Estimates for ideal, clean interfaces

{"formula": "Ba(110) on HfSi2(101) (C49 structure)", "xc": "ML-predicted r²SCAN+rVV10", "remark": "this method has passed no lab check, and failed one on pairs that react", "work of separation (WoS) [J/m2]": 1.79}
{"formula": "P63mc CdS(11-20) on P-6m2 InSe(0001)", "xc": "ML-predicted r²SCAN+rVV10", "work of interfacial separation [J/m2]": 0.21}
{"formula": "cubic Pb (100) deposited on hexagonal ThNi₂ (0001)", "xc": "ML-predicted r²SCAN+rVV10", "work of interfacial separation [J/m2]": 2.44}
{"formula": "cubic SiC₂N₄ (100) deposited on orthorhombic YF₃ (010)", "xc": "ML-predicted r²SCAN+rVV10", "work of interfacial separation [J/m2]": 0.63}
{"formula": "tetragonal CoPt (001) deposited on cubic Pd (111)", "xc": "ML-predicted r²SCAN+rVV10", "work of interfacial separation [J/m2]": 3.96}
{"formula": "cubic Sc₃InN (100) deposited on hexagonal Mg (101̄0)", "xc": "ML-predicted r²SCAN+rVV10", "work of interfacial separation [J/m2]": 1.69}
{"formula": "orthorhombic PtGe₂ (101) deposited on cubic PrHg (110)", "xc": "ML-predicted r²SCAN+rVV10", "work of interfacial separation [J/m2]": 2.28}
{"formula": "TiO2-ended cubic perovskite-type BaTiO₃ (001)–CoAl (110) interface", "xc": "ML-predicted r²SCAN+rVV10", "remark": "this method failed a lab check: a work of adhesion's change between two substrates", "work of separation (WoS) [J/m2]": 1.84}
{"formula": "Pm-3m Pd3Sn(111) on P-31c Ti6O(0001)", "xc": "ML-predicted r²SCAN+rVV10", "work of interfacial separation [J/m2]": 4.54}
{"formula": "N-ended TaN (101̄2) (tungsten carbide type)–Mg (0001) interface", "xc": "ML-predicted r²SCAN+rVV10", "remark": "this method has passed no lab check, and failed one on pairs that react", "work of separation (WoS) [J/m2]": 2.3}
{"formula": "Fd-3m YIr2(111) on R-3m Ba3Nb2O8(0001)", "xc": "ML-predicted r²SCAN+rVV10", "remark": "this method failed a lab check: work of separation", "work of interfacial separation [J/m2]": 1.21}
{"formula": "Fm-3m Co2MnSn(111) on Fm-3m YH2(111)", "xc": "ML-predicted r²SCAN+rVV10", "work of interfacial separation [J/m2]": 2.68}
{"formula": "cubic Ni₃Ge (110) deposited on orthorhombic Y₄C₅ (010)", "xc": "ML-predicted r²SCAN+rVV10", "work of interfacial separation [J/m2]": 4.53}
{"formula": "orthorhombic HfGe₂ (010) deposited on rhombohedral Pd₂₀Te₇ (011̄2)", "xc": "ML-predicted r²SCAN+rVV10", "work of interfacial separation [J/m2]": 2.92}
{"formula": "P63/mmc Zr2InN(0001) on Imma Ca3GeO(110)", "xc": "ML-predicted r²SCAN+rVV10", "remark": "this method failed a lab check: work of separation", "work of interfacial separation [J/m2]": 1.89}
{"formula": "HfO₂ (100) (polar orthorhombic hafnia type)–Zr (0001) interface", "xc": "ML-predicted r²SCAN+rVV10", "remark": "this method failed a lab check: a work of adhesion's change between two substrates", "work of separation (WoS) [J/m2]": 2.49}
{"formula": "trigonal Ti₆O (0001) deposited on cubic Pd₁₃Te₃ (111)", "xc": "ML-predicted r²SCAN+rVV10", "work of interfacial separation [J/m2]": 4.53}
{"formula": "cubic SrCl₂ (110) deposited on orthorhombic Ba₂ZnSb₂ (010)", "xc": "ML-predicted r²SCAN+rVV10", "work of interfacial separation [J/m2]": 0.41}
{"formula": "hexagonal NiAs (101̄0) deposited on cubic Cu (100)", "xc": "ML-predicted r²SCAN+rVV10", "work of interfacial separation [J/m2]": 2.18}
{"formula": "orthorhombic ZrPtGe (101) deposited on cubic Cu (100)", "xc": "ML-predicted r²SCAN+rVV10", "work of interfacial separation [J/m2]": 3.1}
{"formula": "cubic Cu (111) deposited on hexagonal Ti₅Si₃ (101̄0)", "xc": "ML-predicted r²SCAN+rVV10", "work of interfacial separation [J/m2]": 3.51}
{"formula": "orthorhombic Sc₂S₃ (001) deposited on rhombohedral RbTmO₂ (101̄4)", "xc": "ML-predicted r²SCAN+rVV10", "work of interfacial separation [J/m2]": 0.83}
{"formula": "P21/m ZrTe3(001) on I-43d Y2C3(110)", "xc": "ML-predicted r²SCAN+rVV10", "work of interfacial separation [J/m2]": 1.78}
{"formula": "Fm-3m Cu(111) on P6/mmm NbB2(10-11)", "xc": "ML-predicted r²SCAN+rVV10", "work of interfacial separation [J/m2]": 3.18}